| Crystal | Space group | Theory | Result |
|---|---|---|---|
| PB2O5H | C2, monoclinic | ML-r²SCAN | ion-clamped dielectric constant 2.64 |
| GaCa2GeN | P2_1/m, monoclinic | ML-r²SCAN | ion-clamped dielectric constant 11.6 |
| Ni16Cu3ZnO20 | C2/m, monoclinic | ML-HSE06 | ion-clamped dielectric constant 5.14 |
| CsC2O2 | C2/m, monoclinic | ML-r²SCAN | ion-clamped dielectric constant 2.64 |
| holmium oxysulfide (Ho2O2S) | P-3m1, trigonal | ML-HSE06 | ion-clamped dielectric constant 4.53 |
| ZnY2SiSb4 | P-1 | ML-r²SCAN | ion-clamped dielectric constant 16.8 |
| InNaSiSe4 | P2_1, monoclinic | ML-HSE06 | ion-clamped dielectric constant 5.17 |
| Hf2Zn2ScF15 | R3c, rhombohedral | ML-PBE0 | ion-clamped dielectric constant 2.00 |
| LuGaO3 | P63cm | ML-HSE06 | ion-clamped dielectric constant 3.72 |
| MgK4P14 | Pm, monoclinic | ML-r²SCAN | r2SCAN high-frequency relative permittivity 4.70 |
| Al3Ge9PSe15 | Cmce | ML-r²SCAN | r2SCAN high-frequency relative permittivity 8.9 |
| InAl9Sc2N12 | Pmc2_1, orthorhombic | ML-r²SCAN | r2SCAN high-frequency relative permittivity 4.77 |
| MnCs2O2 | P-1, triclinic | ML-r²SCAN | r2SCAN high-frequency relative permittivity 3.76 |
| AuSrF4 | I4/mcm, tetragonal | ML-r2SCAN and HSE06 | ion-clamped dielectric constant 2.55 |
| H5O7ScP2 | Cm, monoclinic | ML-HSE06 | ion-clamped dielectric constant 2.49 |
| Y2CO4 | P-3m1, trigonal | ML-r²SCAN | r2SCAN high-frequency relative permittivity 3.68 |